ML estimates for real and hypothetical materials (not first-principles results).

## Aurivillius-phase calcium bismuth tantalate (Cmc2<sub>1</sub>), substitutional Sc on the Ca site
ML-r²SCAN with HSE06 band edges results
remark: further charges may be stable
charge-state transition level (1+/0) referenced to the VBM: 4.07 eV

## Fe<sub>5</sub>Co<sub>7</sub> (R3m)
ML-r²SCAN results
G: 104 GPa